Surrogate-model predictions

Task: estimate the ML-r2SCAN+rVV10 result for L12 PaIr3(100) deposited on orthorhombic RuB2(001).
Answer: ideal work of separation 4.81 J m⁻²

Task: estimate the ML-r2SCAN+rVV10 result for ζ-Fe2N-type W2C(010) deposited on rhombohedral perovskite CsGeI3(11-20) (remark: this method failed a lab check: work of separation).
Answer: ideal work of separation 1.65 J m⁻²

Task: estimate the ML-r2SCAN+rVV10 result for tetragonal Hf2Ge(112) deposited on α-Co2Si(001).
Answer: ideal work of separation 3.95 J m⁻²

Q: What does ML-r2SCAN+rVV10 give for Zn(0001)/PbWO4(001) (remark: this method failed a lab check: a work of adhesion's change between two substrates)?
A: The ideal work of separation is 0.45 J m⁻².

Q: What does ML-r2SCAN+rVV10 give for P63/mmc Hf3Al3C5(0001) on P-62m Pd2Si(0001)?
A: The ideal work of separation is 3.41 J m⁻².

Q: What does ML-r2SCAN+rVV10 give for hexagonal PtSn(10-11) deposited on tetragonal Sr2Nb5O9(001)?
A: The ideal work of separation is 1.67 J m⁻².

Q: What does ML-r2SCAN+rVV10 give for Pm-3m TiIr3(100) on P63/mmc Ti3SiC2(0001)?
A: The ideal work of separation is 6.47 J m⁻².

Q: What does ML-r2SCAN+rVV10 give for Fm-3m HoTe(100) on C2/c Cu6Sn5(110)?
A: The ideal work of separation is 1.34 J m⁻².

Task: estimate the ML-r2SCAN+rVV10 result for rhombohedral NaHoS2(10-14) deposited on orthorhombic MgSiN2(010).
Answer: ideal work of separation 0.84 J m⁻²

Q: What does ML-r2SCAN+rVV10 give for triclinic Nb2Se9(010) deposited on rock-salt NiO(100)?
A: The ideal work of separation is 0.64 J m⁻².

Task: estimate the ML-r2SCAN+rVV10 result for B1 HoS(100) deposited on B1 MgO(100) (remark: this method failed a lab check: work of separation).
Answer: ideal work of separation 0.6 J m⁻²

Q: What does ML-r2SCAN+rVV10 give for P2/c ScNbO4(110) on Pbcn Rh2O3(001)?
A: The ideal work of separation is 1.4 J m⁻².